formula & space group & theory & electron effective mass m* [m_0] \\
\hline
Mg2AsN3 & No. 44 & ML-r²SCAN & 0.28 \\